formula; theory; free energy of segregation to grain boundaries [eV]
Ti solute in Mo at 600 K; ML-r²SCAN; -0.10
H in Ni at 700 K; ML-r²SCAN; -0.27
antimony in hexagonal close-packed cobalt at 400 K; ML-r²SCAN; -0.62
Te in Ta at 450 K; ML-r²SCAN; -0.97
Au solute in Ta at 500 K; ML-r²SCAN; -0.56
O in Cu at 750 K; ML-r²SCAN; -0.81
Cl solute in Ta at 600 K; ML-r²SCAN; -1.94
K solute in Ru at 900 K; ML-r²SCAN; -1.68
thallium in hexagonal close-packed cobalt at 900 K; ML-r²SCAN; -0.81
Cd solute in W at 700 K; ML-r²SCAN; -1.44
Zr solute in Ni at 750 K; ML-r²SCAN; -1.12
Bi in Cu at 400 K; ML-r²SCAN; -1.05